Surrogate-model predictions

Calculations on Hf on Si's site next to interstitial vanadium (V, which isn't a vacancy) in beta-Si3N4 (P63/m) with ML-HSE06 (remark: shallow levels aren't counted) yield a (+1/0) donor level above the valence band of 3.3 eV.

Calculations on the S_P-Zr_Ga complex in zinc-blende GaP with estimated HSE06 (remark: shallow levels aren't counted) yield a position of the +1/0 level above the VBM of 1.57 eV.

With ML-HSE06, we obtain for a Cl_i interstitial next to an extra, interstitial chromium atom in α-CaF2 (remark: shallow levels aren't counted) a transition level above valence band (-1/-2) of 9.18 eV.

Calculations on the Fe_Hf-N_O pair in m-HfO2 with estimated HSE06 (remark: shallow levels aren't counted) yield a transition level for -2/-3 relative to the VBM of 3.87 eV.

Calculations on a complex of P on the Si site and Sc in place of one C atom in 4H-SiC (P63mc) with estimated HSE06 (remark: shallow levels aren't counted) yield a +1/0 ionization level above the VBM of 1.2 eV.

With estimated HSE06, we obtain for P on O's site next to Sc on Ga's site in monoclinic Ga2O3 (remark: shallow levels aren't counted) a location of ε(+3/+1) above the valence band edge of 1.9 eV.

With surrogate HSE06, we obtain for a nitrogen vacancy beside a Na_Ga substitution in wurtzite GaN (P63mc) (remark: shallow levels aren't counted) a (+1/-1) level measured from the valence band maximum of 1.31 eV.

With surrogate HSE06, we obtain for the As_Cd substitutional defect and substitutional Ca on the Cd site side by side in zinc-blende CdTe (remark: shallow levels aren't counted) a transition level above valence band (+1/-1) of 1.16 eV.

With ML-predicted HSE06, we obtain for the Cu_i-Na_i pair in anatase TiO2 (remark: shallow levels aren't counted) a thermodynamic +4/+3 level above the valence band of 0.53 eV.

Calculations on the 1NN complex of Cd on the Al sublattice with one C atom in place of a host O atom in α-Al2O3 with estimated HSE06 (remark: shallow levels aren't counted) yield a (+3/+2) level measured from the valence band maximum of 2.44 eV.

With ML-estimated HSE06, we obtain for substitutional beryllium on the lanthanum sublattice paired with zirconium in place of one lanthanum atom in hexagonal La2O3 (P-3m1) (remark: shallow levels aren't counted) a ε(+2/0) above the valence band maximum of 1.03 eV.

Calculations on Zn at a site normally held by In immediately neighbouring the Be-on-In substitution in bixbyite In2O3 with estimated HSE06 (remark: shallow levels aren't counted) yield a thermodynamic charge transition level (+2/+1) from the valence band of 0.3 eV.

With ML-predicted HSE06, we obtain for a nearest-neighbor pair of Hf in place of one Al atom and Ga in place of one O atom in rhombohedral LaAlO3 (remark: shallow levels aren't counted) a +1/0 level, VBM-referenced of 3 eV.

With ML-HSE06, we obtain for Cu substituting for Zr next to an extra, interstitial H atom in Hf0.5Zr0.5O2 in hafnia's polar orthorhombic form, with Hf and Zr in alternate (001) planes (remark: shallow levels aren't counted) a transition level above valence band (-2/-4) of 4.64 eV.

Calculations on the H_i-Li_i complex in diamond with ML-predicted HSE06 (remark: shallow levels aren't counted) yield an energy of the +2/+1 transition above the valence band top of 0.16 eV.

Calculations on the As_Si-As_Zr pair in zircon, ZrSiO4 with ML-HSE06 (remark: shallow levels aren't counted) yield a ε(-2/-4) referenced to the valence band edge of 5.94 eV.

Calculations on a nearest-neighbor pair of a Cl_i interstitial and W on the Ga site in zinc-blende GaSb (F-43m) with surrogate HSE06 (remark: shallow levels aren't counted) yield a location of ε(0/-1) above the valence band edge of 0.72 eV.

With ML-estimated HSE06, we obtain for Mg on the Sc sublattice and one F atom in an interstitial position side by side in cubic Sc2O3 (remark: shallow levels aren't counted) a 0/-1 charge-state transition energy above the VBM of 1.57 eV.

With surrogate HSE06, we obtain for interstitial Na next to interstitial vanadium (V, which isn't a vacancy) in diamond cubic Si (Fd-3m) (remark: shallow levels aren't counted) a transition level above valence band (+2/+1) of 0.57 eV.

With ML-HSE06, we obtain for a complex of substitutional Ag on the Si sublattice and C at a Si site in alpha-quartz SiO2 (remark: shallow levels aren't counted) a (0/-1) level measured from the valence band maximum of 1.95 eV.

With ML-HSE06, we obtain for Ge replacing a Si atom next to Sr at a Hf site in hafnon, HfSiO4 (remark: shallow levels aren't counted) a transition level above valence band (-2/-4) of 6.47 eV.

Calculations on Ge on In's site next to N on P's site in zinc-blende InP with surrogate HSE06 (remark: shallow levels aren't counted) yield a transition level above valence band (+1/0) of 1.3 eV.

Calculations on a single I atom replacing Si in the first coordination shell of As on the Ge sublattice in SiGe, ordered as zinc blende (the real alloy is random) with ML-estimated HSE06 (remark: shallow levels aren't counted) yield a +2/+1 thermodynamic level (from VBM) of 0.51 eV.

With ML-HSE06, we obtain for Li on Zn's site next to interstitial F in wurtzite ZnO (P63mc) (remark: shallow levels aren't counted) a transition level above valence band (-1/-2) of 1.53 eV.